Predictions of a model fitted to DFT for materials that may not exist.

[ML-r2SCAN] tetragonal Al3Co4Si6Ir2 [I4mm, no. 107]: mean linear thermal expansion at 300 K = 8.6 ppm/K